# Learned estimates of DFT results for known or invented materials

Calculations on ErPd2PtP [P4/mmm] with ML-DFT (r2SCAN) yield a stiffness matrix element C12 of 125 GPa.
With ML-DFT (r2SCAN), we obtain for Cd2Al2S5 [P-3m1] a stiffness matrix element C12 of 39 GPa.
With ML-r²SCAN+rVV10, we obtain for AgTa₂Te₆ [P-1, triclinic] a stiffness matrix element C12 of 18 GPa.
With ML-DFT (r2SCAN), we obtain for La₂Sn₂Ge₂O [I4/mmm, tetragonal] a stiffness matrix element C12 of 54 GPa.
With ML-DFT (r2SCAN), we obtain for CoRh₅Zn₂ [I4/mmm, tetragonal] a stiffness matrix element C12 of 146 GPa.
With ML-DFT (r2SCAN), we obtain for Sr₂Pd₆GaP [R-3m, rhombohedral] a stiffness matrix element C12 of 73 GPa.
With ML-DFT (r2SCAN), we obtain for BaAg₆Ge₂ [P4/mmm, tetragonal] a stiffness matrix element C12 of 32 GPa.
Calculations on BaAl4Ge12 [Im-3] with ML-DFT (r2SCAN) yield a stiffness matrix element C12 of 40 GPa.
With ML-DFT (r2SCAN), we obtain for Al₃AuIn [C2/m, monoclinic] a stiffness matrix element C12 of 57 GPa.
Calculations on Co₁₅NbO₃₂ [P-4m2, tetragonal] with ML-r²SCAN+U yield a stiffness matrix element C12 of 110 GPa.
With ML-DFT (r2SCAN), we obtain for HfSc5AlZn2Pd [F-43m] a stiffness matrix element C12 of 67 GPa.
With ML-DFT (r2SCAN), we obtain for CaAl₆Se₃ [Fdd2, orthorhombic] a stiffness matrix element C12 of 33 GPa.
Calculations on Ti3Nb3S4 [Amm2] with ML-DFT (r2SCAN) yield a stiffness matrix element C12 of 108 GPa.
Calculations on Dy2Cr3Cu9P7 [C2/m] with ML-DFT (r2SCAN) yield a stiffness matrix element C12 of 80 GPa.
Calculations on FrYP3Ru2Rh2 [Pmmn] with ML-DFT (r2SCAN) yield a stiffness matrix element C12 of 87 GPa.
With ML-DFT (r2SCAN), we obtain for MgAl₂Ga₇Ru₄ [P2₁/c, monoclinic] a stiffness matrix element C12 of 95 GPa.